Machine-learning estimates, not calculations

| Compound | Method | Remark | Work of separation [J/m^2] |
|---|---|---|---|
| MgSc2S4(100)/HfS3(001) interface | estimated r²SCAN+rVV10 | - | 0.14 |
| HoMg(100)/MoSi2(110) interface | estimated r²SCAN+rVV10 | - | 3.05 |
| ScSi(111)/MoO3(100) interface | estimated r²SCAN+rVV10 | this method failed a lab check: work of separation | 2.47 |
| Al3Sc(111)/InTaO4(010) (wolframite structure) interface | estimated r²SCAN+rVV10 | this method failed a lab check: a work of adhesion's change between two substrates | 2.02 |
| P3121 IrGe4(10-11) on Fm-3m ThN(111) | estimated r²SCAN+rVV10 | - | 3.18 |
| CuAu3(110)/Ir(110) interface | estimated r²SCAN+rVV10 | - | 4.44 |
| α-W(110)/AlAs(110) interface | estimated r²SCAN+rVV10 | this method failed a lab check: work of separation | 2.85 |
| ZrSi2(010)/LaBO3(101) interface | estimated r²SCAN+rVV10 | this method failed a lab check: work of separation | 1.43 |
| P6/mmm LaCu2(10-11) on I-43d Cu15Si4(110) | estimated r²SCAN+rVV10 | - | 2.68 |
| TiC(100)/VTc(100) interface | estimated r²SCAN+rVV10 | - | 5.69 |
| Ca(001)/B-terminated MgB2(10−14) (aluminium diboride structure) interface | estimated r²SCAN+rVV10 | this method has passed no lab check, and failed one on pairs that react | 1.92 |
| hexagonal Co(0001)/SrNb4O6(001) interface | estimated r²SCAN+rVV10 | - | 1.66 |
| W(110)/Ti-terminated Ti2GaC(0001) (211 MAX structure) interface | estimated r²SCAN+rVV10 | this method has passed no lab check, and failed one on pairs that react | 5.72 |
| LiTl(111)/Ta(111) interface | estimated r²SCAN+rVV10 | - | 3.07 |
| TiN(001)/MoO2(100) (tugarinovite structure) interface | estimated r²SCAN+rVV10 | this method has passed no lab check, and failed one on pairs that react | 2.07 |
| I41/amd YSi2(101) on Pbam Ru5Si3(010) | estimated r²SCAN+rVV10 | - | 3.66 |
| NbGa3(001)/Pd3B(001) interface | estimated r²SCAN+rVV10 | - | 2.94 |
| Co2Si(001)/Si2CN4(100) interface | estimated r²SCAN+rVV10 | this method failed a lab check: work of separation | 1.59 |
| MgPSe3(0001)/WSe2(0001) interface | estimated r²SCAN+rVV10 | - | 0.27 |
| LiPb(10-11)/Pt2Si3(0001) interface | estimated r²SCAN+rVV10 | - | 2.02 |
| YMg(100)/ZnAl2Te4(100) interface | estimated r²SCAN+rVV10 | this method failed a lab check: work of separation | 1.82 |
| AgInS2(101)/MgH2(110) interface | estimated r²SCAN+rVV10 | - | 0.82 |
| HfTe5(010)/Ru(0001) interface | estimated r²SCAN+rVV10 | - | 1.45 |
| ZnRh2O4(111)/InS(101) interface | estimated r²SCAN+rVV10 | - | 2.07 |
| TiW(111) [bcc (111)]/CoB(210) interface | estimated r²SCAN+rVV10 | - | 4.49 |
| MnSb(10-11)/Ni(111) interface | estimated r²SCAN+rVV10 | - | 3.05 |
| Imm2 Cu2SnTe3(010) on P42/mnm CoGa3(001) | estimated r²SCAN+rVV10 | - | 1.49 |
| C2/m TiO(001) on P63/mmc La(0001) | estimated r²SCAN+rVV10 | - | 2.24 |
| TiSi2(010) [Cmcm]/V(100) interface | estimated r²SCAN+rVV10 | - | 4.51 |
| TaRu(101)/ZrW2(110) interface | estimated r²SCAN+rVV10 | - | 5.15 |
| InN(10-10)/FeAs2(010) interface | estimated r²SCAN+rVV10 | - | 1.3 |
| R-3m SrCN2(01-12) on P4/nmm CaHCl(001) | estimated r²SCAN+rVV10 | - | 0.49 |